Calculated results with some random noise added

[approximate HSE06] HfO₄Zr (space group Pc), vacancy on the oxygen sublattice next to a scandium substitutional on hafnium, atomically ordered alloy: (0/-1) CTL above the VBM = 4.61 eV
[approximate HSE06] monoclinic O₂Zr (space group P2₁/c), niobium substitutional on zirconium next to a magnesium substitutional on zirconium: (-1/-2) CTL above the VBM = 4.25 eV
[approximate HSE06] Si, substitutional zinc dopant next to a substitutional boron dopant: (0/-1) CTL above the VBM = 0.23 eV
[approximate HSE06] C (space group Fd-3m), As on C's site next to Mg on C's site: (+1/0) CTL above the VBM = 2.91 eV
[approximate HSE06] MgO, vacancy on the oxygen sublattice next to a vacancy on the oxygen sublattice: (+2/+1) CTL above the VBM = 3.54 eV
[approximate HSE06] cuprite Cu₂O, vacancy on the oxygen sublattice next to a nitrogen substitutional on oxygen (remark: at or just beyond a band edge in HSE06): (+1/0) CTL above the VBM = 0.22 eV
[approximate HSE06] baddeleyite-type HfO₂, niobium substitutional on hafnium next to a lanthanum substitutional on hafnium: (0/-1) CTL above the VBM = 4.02 eV
[approximate HSE06] cubic O₃Y₂, nitrogen substitutional on oxygen next to a hafnium substitutional on yttrium: (+3/+1) CTL above the VBM = 1.55 eV
[approximate HSE06] AsGa, vacancy on the arsenic sublattice next to a tellurium substitutional on arsenic (remark: the host may rearrange around Te_As–v_As(0); Te_As–v_As can rearrange into a lower defect): (+2/0) CTL above the VBM = 0.71 eV
[approximate HSE06] c-AsB, hydrogen interstitial next to an arsenic antisite on the boron site: (0/-1) CTL above the VBM = 1.78 eV
[approximate HSE06] α-quartz O₂Si, lithium interstitial next to a germanium substitutional on silicon: (+1/-1) CTL above the VBM = 5.16 eV
[approximate HSE06] hexagonal BN, oxygen substitutional on nitrogen next to a nitrogen antisite on the boron site: (+1/0) CTL above the VBM = 1.37 eV
[approximate HSE06] beta-N₄Si₃ (space group P6₃/m), magnesium substitutional on silicon next to a hafnium substitutional on silicon: (-1/-2) CTL above the VBM = 1.41 eV
[approximate HSE06] 4H-CSi, germanium substitutional on silicon next to a gallium substitutional on silicon: (0/-1) CTL above the VBM = 0.38 eV
[approximate HSE06] Ge, vacancy next to a substitutional carbon dopant (remark: at or just beyond a band edge in HSE06): (-3/-4) CTL above the VBM = 0.5 eV
[approximate HSE06] HfSiO4 (space group I41/amd), F on O's site next to a vacancy of O: (+3/+1) CTL above the VBM = 3.11 eV